# Properties predicted by machine learning for known or invented materials

compound & theory & remark & result \\
\hline
crystalline WZrN₂/a-ZrO₂, with 7 interfacial O atoms per nm² & ML-r²SCAN & a learned potential made the glass & unrelaxed W_sep 4.32 J m-2 \\
InAs₀.₃₇₅P₀.₆₂₅/GaSb interface, coherently strained to (001)-oriented InAs & ML-HSE06 + SOC & this method failed a lab check & ΔEv (first layer relative to the second layer) -0.74 eV \\